Within ML-r2SCAN+U, Rb3Mn2AgF10 [P1] (at 300 K) is found to have a lattice thermal conductivity κ_pure of isotopically pure material of 0.59 W m⁻¹ K⁻¹.
Within ML-r²SCAN, Sr3Zn2As4 [C2/c] is found to have an average LTC at 300 K excluding isotope scattering, from r2SCAN Boltzmann transport calculations of 1.97 W m⁻¹ K⁻¹.
LiTaSiO5 [Pnma] (at 300 K) was studied in ML-r²SCAN, where its lattice thermal conductivity κ_pure of isotopically pure material equals 4.2 W m⁻¹ K⁻¹.
Rb2K2OCl2 [I4/mmm] was studied in ML-r²SCAN, where its average LTC at 300 K excluding isotope scattering, from r2SCAN Boltzmann transport calculations equals 0.89 W m⁻¹ K⁻¹.